All results below come from a machine-learned surrogate that estimates what the named method would give; none is a calculation or measurement. Some random noise has been added.

The surrogate r2SCAN+rVV10 functional places the relaxed separation work for Ir(111) bonded to VN(001) (rock salt structure) with Al at a dose of 3.3e14 cm^-2 in between (remark: this method has passed no lab check, and failed one on pairs that react) at 2.0 J/m².
Result for the Hf_i defect at the interface of HfSn on Si(001) (remark: an idealized interface), surrogate r2SCAN level, interface segregation energy (referenced to the dopant inside the semiconductor, negative if the best interface site attracts it): -2.8 eV.
Evaluating the binding energy (neutral pair relative to its separate neutral parts, positive if bound) for interstitial Zn as a nearest neighbour of a single Cd atom replacing Si in silicon with surrogate HSE06 gives 1.83 eV.
For the NbCo2Ga (relaxed from COD 1524143)/Si(001) interface with Te occupying one Si site (remark: an idealized interface), the surrogate r2SCAN interfacial segregation energy is -1.89 eV.
The surrogate HSE06 result for the total complex binding energy (summed formation energies of the neutral constituents minus that of the neutral cluster) of a monovacancy with two Sb and two S substituted in its first shell in silicon is 8.99 eV.
Density functional theory with surrogate HSE06 puts the interstitial detachment energy (cost of moving the added interstitial far from the cluster, all species neutral) for a vacancy whose nearest neighbours include three Mg in Ge (Fd-3m) with an interstitial F atom attached at 4.1 eV.
With the surrogate HSE06 functional, the pairwise binding energy for In at a site normally held by Mo and one Ru atom adsorbed on the sheet side by side in monolayer MoS2 (remark: all defects neutral) works out to 3.2 eV.
